Estimates, from a fitted model

Columns: ML-estimated Debye temperature [K]; ML-estimated ΔH_f [eV/at.]
NbTaTiVMg (Im-3m) is 280 -0.02
MgPZn5 is 320 -0.24
GdGa2Pd5 is 270 -0.80
CeFe2Si2 is 400 -0.60
CaNi2Ge2 is 320 -0.55
AuH2Pt is 190 0.13
SrGe12Pd4 is 220 -0.32
TaPbSe0.08S1.92 (P63/mmc) is 170 -0.97
Pr4Mo2O11 (P42/n) is 380 -3.11
AuSi2 is 320 -0.03
CeCoAs is 280 -0.99
Zr2Ni0.41Fe0.59 is 240 -0.27
LaGaSn2 is 220 -0.62
Lu2Ni2Sn is 240 -0.62
MnNi2Sb2 (I4/mmm) is 280 -0.28
Ga0.23Si6.77Re3 (Cmcm) is 550 -0.30